These calculated values have been blurred a little, so none is exact

aluminum nitride, complex formed by a substitutional Zr impurity at the Al site and a vacancy on the N sublattice | approximate HSE06 | binding energy of the complex for neutral defects (energy released on pairing) 2.59 eV
monoclinic hafnium oxide [P2_1/c], complex formed by a substitutional Ca impurity at the Hf site and a substitutional Ti impurity at the Hf site | approximate HSE06 (remark: the host may rearrange around Ca_Hf–Ti_Hf(0); the host may rearrange around Ca_Hf(0)) | binding energy of the complex for neutral defects (energy released on pairing) 0.1 eV
monoclinic IGZO [P2/m], complex formed by a substitutional Al impurity at the Ga site and a vacancy on the Zn sublattice, an ordered alloy | approximate HSE06 (remark: the host may rearrange around Al_Ga–v_Zn(+1); a lower state of Al_Ga–v_Zn(+1) may be missing; Al_Ga–v_Zn can rearrange into a lower defect; the host may rearrange around v_Zn(+1); a lower state of v_Zn(+1) may be missing) | binding energy of the complex for Fermi energy at the valence band edge (energy released on pairing) 0.15 eV
gallium nitride, complex formed by a substitutional In impurity at the Ga site and interstitial Ga | approximate HSE06 | binding energy of the complex for neutral defects (energy released on pairing) -0.11 eV